Estimates, from a fitted model

Columns: ML-estimated thermal conductivity [W/m·K]; ML-estimated volume per atom [Å^3]
Mn(PS2)2 | 4.18 21.3
Ca5Al2Bi6 | 1.04 30.8
Ca3CoS2Sn | 1.46 23.9
F-43m KNiSb | 16.1 27.6
Mn3Ti2Se6 | 1.72 20.5
F-43m TiCoN | 15.1 10.09
CaW0.87Mo0.13O4 | 3.05 12.98
In2Te2Se | 0.90 33.5
F-43m Zn0.89Be0.11Se | 5.2 22.0
TlAsO4 | 5.5 13.60
Sr2GdTaS6 | 1.04 23.3
R-3c Sc0.97Yb0.03BO3 | 19.9 10.11
CsZnF3 | 2.01 17.15
CsScHgSe3 | 0.56 29.3
Hf3Co3As4 | 3.40 15.36
Sn3NiP4 | 15.4 20.2
In2Se3HgO | 0.96 25.1
AlAs0.19P0.81 | 23.4 20.9
Bi0.97Sb0.03 | 9.0 34.8
Ca0.99Mg0.01CO3 | 2.31 11.76
Os0.03Fe0.993Sb | 3.83 17.60
Fm-3m K2RbYF6 | 1.67 19.54
Er3GeBi5 | 8.8 27.3
R-3 BiSnTe3 | 0.65 33.7
ErHf3I12Br3 | 0.487 38.9
Pnma TeBr2 | 0.89 33.8
TbLuO3 | 2.62 13.77
SrSnSe3 | 0.69 27.3
KZnSbSe3 | 0.73 28.5
Pb4Hf3S10 | 0.83 23.7
Nd4SnS8 | 0.97 22.9
Zn0.73Be0.27Se | 5.5 21.1